compound & symmetry & system & method & electron work function [eV] \\
\hline
YZr2In & P4/mmm & (113) surface & ML-DFT-PBEsol & 3.60 \\